Rough figures, taken from calculations and perturbed at random.

We consider the C-on-Si substitution with 8 Ti and 1 Si neighbours in the film of the a-Ti₀.₅₀Si₀.₅₀-on-Si contact (site 12, sample 18), for which the approximate HSE06 + spin-orbit coupling electron injection barrier shift is 0.01 eV.
In this work, the electron injection barrier shift for B for Ge in plane 1 (site 5, with 4 Ti and 2 Ge as neighbours) at a contact of amorphous Ti0.50(Si,Ge)0.50 on Si0.5Ge0.5, wide sample 9 at the approximate r2SCAN (VASP, relaxed, force limit: 0.01, k points: 3) level is about 0.1 eV.
For the electron injection barrier shift of substitutional Ga at the Ge site with 7 Ti and 2 Si neighbours (site 6) in the amorphous layer of the a-Ti₀.₆₂(Si,Ge)0.38/Si₀.₅Ge₀.₅ contact (sample 4), approximate HSE06 + spin-orbit coupling yields -0.13 eV.
Evaluating the electron injection barrier shift for the antimony dopant replacing silicon at site 1 of atomic plane 4 (coordinated by 4 Si) at the interface between silicon and amorphous Zr₀.₅₀Si₀.₅₀, sample 2 with approximate r2SCAN (VASP, relaxed) gives about -0.27 eV.
For the B-on-Ge defect in atomic layer 5 (site 3, next to 1 Ge and 3 Si atoms) of the Si₀.₅Ge₀.₅/amorphous Ti₀.₅₀(Si,Ge)0.50 junction, sample 4, the electron injection barrier shift expected from approximate HSE06 + spin-orbit coupling is about 0.7 eV.
If you need the electron injection barrier shift for a substitutional phosphorus impurity at the amorphous-Pt₀.₅₀Si₀.₅₀-on-Si contact (sample 2, atomic plane 1, Si site 3, first shell of 2 Pt and 2 Si), approximate HSE06 + spin-orbit coupling gives about -0.21 eV.
What does approximate r2SCAN (VASP, relaxed) give for the electron injection barrier shift of B for Si in plane 2 (site 1, with 4 Si as neighbours) at a contact of amorphous Zr0.50Si0.50 on Si, sample 3? 0.43 eV.
